## a-Si0.395C0.605:H (14 at.% H, 2.476 g/cm3)
ML-r2SCAN meta-GGA results
remark: a learned potential made the glass
static dielectric constant: 9.9

## a-Hf27.2Al4.2Ba3.9O64.7
ML-r2SCAN meta-GGA results
remark: a learned potential made the glass
static dielectric constant: 16.8